lanthanum diarsenide (P21/c), In_As, defect formation energy minimized over growth conditions by ML-r²SCAN+rVV10 with HSE06 band edges (remark: further charges may be stable) => energy of defect formation with the Fermi level at the gap centre 1.52 eV